Estimates for ideal, clean interfaces

At the ML-r²SCAN+rVV10 level, Tl(10-10) [P63/mmc] on TiSi2(001) [Cmcm] shows a work of separation of 1.1 J/m².
According to ML-r²SCAN+rVV10, ScAl3(110) [Pm-3m] on CuAlSe2(101) [I-42d] (remark: this method failed a lab check: work of separation) has a work of separation of 1.5 J/m².
According to ML-r²SCAN+rVV10, Sc(0001) in contact with TiC(110) (rock salt type) (remark: this method has passed no lab check, and failed one on pairs that react) has a work of separation of 4.7 J/m².
According to ML-r²SCAN+rVV10, W(110) [Im-3m] on NdHg(110) [Pm-3m] has a work of separation of 3 J/m².
At the ML-r²SCAN+rVV10 level, ZnIn2Se4(100) [I-4] on BeTe(110) [F-43m] shows a work of separation of 0.4 J/m².
According to ML-r²SCAN+rVV10, Fm-3m Ni(111) on P63/mmc Li3As(10-11) (remark: this method failed a lab check: work of separation) has a work of separation of 1.7 J/m².
At the ML-r²SCAN+rVV10 level, P4/mmm SrNb4O6(001) on Fm-3m LiF(100) (remark: this method failed a lab check: work of separation) shows a work of separation of 1 J/m².
At the ML-r²SCAN+rVV10 level, BeTe(111)B [F-43m] on PbF2(111) [Fm-3m] shows a work of separation of 0.7 J/m².
According to ML-r²SCAN+rVV10, Pnma MoGe2(100) on I-42d MgSiAs2(110) (remark: this method failed a lab check: work of separation) has a work of separation of 1.5 J/m².
According to ML-r²SCAN+rVV10, MoC(11-20) [P-6m2] on Cu2ZnGeS4(110) [I-42m] (remark: this method failed a lab check: work of separation) has a work of separation of 1.8 J/m².
At the ML-r²SCAN+rVV10 level, CoSn2(101) [I4/mcm] on NdCd(110) [Pm-3m] shows a work of separation of 1.9 J/m².
At the ML-r²SCAN+rVV10 level, Ti3AlC2(0001) [P63/mmc] on Er(0001) [P63/mmc] shows a work of separation of 3.2 J/m².
At the ML-r²SCAN+rVV10 level, MnPt(001) [P4/mmm] on TaMoN(001) [P4/nmm] shows a work of separation of 2.5 J/m².
At the ML-r²SCAN+rVV10 level, Rb2TeCl6(100) [Fm-3m] on NaF(100) [Fm-3m] shows a work of separation of 0.2 J/m².
At the ML-r²SCAN+rVV10 level, R-3m Bi4Se3(0001) on Pnma Ir3Si4(100) shows a work of separation of 1.1 J/m².
According to ML-r²SCAN+rVV10, P63/mmc Co(10-11) on P63/mmc MoSe2(0001) (remark: this method failed a lab check: work of separation) has a work of separation of 1.1 J/m².
According to ML-r²SCAN+rVV10, MgWO4(11-1) [P2/c] on CdSe(10-10) [P63mc] has a work of separation of 0.4 J/m².
At the ML-r²SCAN+rVV10 level, CuInSe2(101) [I-42d] on ErNiSb(110) [F-43m] shows a work of separation of 1.4 J/m².
At the ML-r²SCAN+rVV10 level, K3OI(110) [Pm-3m] on Mg2Si(110) [Fm-3m] shows a work of separation of 0.2 J/m².
At the ML-r²SCAN+rVV10 level, P4/mmm CoPt(101) on Pnma TaVO5(010) (remark: this method failed a lab check: work of separation) shows a work of separation of 0.9 J/m².
According to ML-r²SCAN+rVV10, MnPt(110) [P4/mmm] on TiW(111) [Fd-3m] [bcc (111)] has a work of separation of 4.2 J/m².
At the ML-r²SCAN+rVV10 level, Ag(100) [Fm-3m] on Cr2AlC(0001) [P63/mmc] shows a work of separation of 3 J/m².
At the ML-r²SCAN+rVV10 level, Nb(110) in contact with CoSi2(110) (fluorite type) (remark: this method has passed no lab check, and failed one on pairs that react) shows a work of separation of 4.2 J/m².
At the ML-r²SCAN+rVV10 level, Fd-3m ZnRh2O4(110) on F-43m ZnTe(110) shows a work of separation of 1.6 J/m².